A fitted model's guesses.

| compound | symmetry | functional | result |
|---|---|---|---|
| triclinic SnSbF₇ | P1 | ML-HSE06 | high-frequency relative permittivity 2.6 |
| hexagonal CrLiS₂ | P6₃mc | ML-r2SCAN | electronic part of the relative permittivity at the r²SCAN level 7.4 |